Surrogate-model predictions

Task: estimate the ML-predicted r2SCAN+rVV10 result for a film of NdGa$_{2}$ (0001) on FePd (101).
Answer: work of interfacial separation 3.12 J m⁻²